Estimated by a model fitted to DFT

We ran ML-DFT-HSE06 on a Ba substitutional on Si complexed with a vanadium substitutional on Si in zinc-blende Si$_{0.5}$Ge$_{0.5}$ (long-range-ordered alloy) and found that its binding energy E$_b$ (neutral pair from neutral constituents, positive if bound) is 0.44 eV.
When Ge-vacancy-assisted migration of Ge-site Sb in Ge (germanium) (charge state -1) is calculated with ML-predicted DFT-r2SCAN, the migration barrier is 0.97 eV.
When a Ta substitutional on Hf complexed with a W substitutional on Hf in monoclinic ordered Hf$_{0.5}$Zr$_{0.5}$O$_2$ in Pc (long-range-ordered alloy) is calculated with ML-DFT-HSE06, the binding energy E$_b$ (Ta$_{\mathrm{Hf}}^{0}$ + W$_{\mathrm{Hf}}^{3-}$ → (Ta$_{\mathrm{Hf}}$–W$_{\mathrm{Hf}}$)$^{3-}$, positive if bound) is 0.49 eV.
We ran ML-predicted DFT-r2SCAN on migration of the Cr interstitial in polar orthorhombic hafnium oxide (charge state +2) and found that its migration barrier is 2.64 eV.